{"formula": "Si-ended W5Si3-type Mo5Si3(110) with a Bi(0001) overlayer", "xc": "ML-r²SCAN+rVV10", "remark": "this method failed a lab check", "work of separation (WoS) [J/m^2]": 0.9}